Estimates from a network trained on simulations for possibly hypothetical materials

C36H26Br2N2O8 (P-1); ML-r²SCAN+rVV10; hole mass: 9.1 m_e
Al (P63/mmc), dilute Mo solute; ML-DFT (r2SCAN); heat of solution from its element: -0.71 eV
amorphous As45Te24Se31; ML-r²SCAN+rVV10 (remark: a learned potential made the glass); Young's modulus: 17.2 GPa
non-crystalline Si0.78La0.22O1.89; ML-DFT (r2SCAN) (remark: a learned potential made the glass); formation energy: -3.09 eV/atom